Neither calculated nor measured, every value below is a machine-learned model's estimate of what the named method would find. Some random noise has been added.

For reference, the surrogate r2SCAN interface segregation energy for a single Li interstitial at the Si (111) face beneath a layer of Ti5Sn3 (remark: an idealized interface) is -0.62 eV.
Within the surrogate r2SCAN approximation, the best-site segregation energy for the Pt interstitial at the buried interface of PdTe-covered Si (111) (remark: an idealized interface) takes the value -1.3 eV.
Surrogate r2SCAN | H at an interstitial site located at the Ge (111)/ScGe (CrB type) boundary (remark: an idealized interface) | segregation energy | -1.01 eV
In this work, the segregation energy per atom (most stable interface position minus a position inside the semiconductor) for an interface between In and Si (111) containing an interstitial Nb atom (remark: an idealized interface) at the surrogate r2SCAN level is about -1.0 eV.
The predicted interfacial segregation energy (energy at the preferred interface site, taking the semiconductor interior as zero) for an extra Pt atom between lattice sites at the boundary between Si (001) and a film of Sc0.6La0.4O1.5 (remark: an idealized interface; a learned potential made the glass), using surrogate r2SCAN, is -0.3 eV.
The value we adopt for the surrogate r2SCAN segregation energy (dopant energy at the best interface site minus that inside the semiconductor) of Te occupying one Si site at the buried interface of SnO2-covered Si (001) (remark: an idealized interface; a learned potential made the glass) is about -1.5 eV.
Surrogate r2SCAN puts the segregation energy per dopant atom for an interstitial Al atom at the interface of Si3Ge (001) with an overlayer of Y2Zr2O7 (remark: an idealized interface; a learned potential made the glass) at about -1.8 eV.
The predicted segregation energy (minimum dopant energy over interface sites minus its energy within the semiconductor) for La2O3 on Ge (001) with one Ga atom in place of a host Ge atom at the interface (remark: an idealized interface; a learned potential made the glass), using surrogate r2SCAN, is -0.5 eV.
Method: surrogate r2SCAN; property: minimum segregation energy (interface minus semiconductor interior, at the most favourable site); structure: the H_i defect placed at the Er (hcp)-on-Si (111) interface (remark: an idealized interface); value: -2.26 eV.
The segregation energy (dopant energy at the best interface site minus that inside the semiconductor) for one Mn atom in an interstitial position at the interface between Zr5Ge3 and Si (110) (remark: an idealized interface), according to surrogate r2SCAN, is about -2.4 eV.
The predicted best-site segregation energy (interface minus semiconductor interior) for the ZrSi2/SiGe (001) interface with Se on a host lattice site (remark: an idealized interface), using surrogate r2SCAN, is -2.66 eV.
At the surrogate r2SCAN level, the segregation energy (negative when the best interface site is more stable than a site inside the semiconductor) for an interstitial Hf atom sitting between the Zr2Si film and the SiGe (110) surface (remark: an idealized interface) is -2.2 eV.
Note that the surrogate r2SCAN segregation energy (dopant energy at the best interface site minus that inside the semiconductor) for the Se_Ge substitutional defect at the interface that Ge (110) forms with Sc (remark: an idealized interface) is about -3.7 eV.
The entry for Pd at an interstitial site at the interface between Cr3Si and SiGe (001) (remark: an idealized interface) records the surrogate r2SCAN segregation energy per dopant atom as -1.68 eV.
In this work, the dopant segregation energy (positive if the dopant prefers the semiconductor interior to every interface site) for an interface between Ni4B3 and Si (001) containing N at an interstitial site (remark: an idealized interface) at the surrogate r2SCAN level is -1.93 eV.
We consider Pt at an interstitial site at the plane of contact between ZrGe (FeB type) and Si (001) (remark: an idealized interface), for which the surrogate r2SCAN dopant segregation energy (best interface site relative to the semiconductor interior, negative if the interface is preferred) is -2.73 eV.
Surrogate r2SCAN puts the minimum segregation energy (interface minus semiconductor interior, at the most favourable site) for an extra Cr atom between lattice sites at the Si (111) face beneath a layer of TiGe2 (remark: an idealized interface) at -1.91 eV.
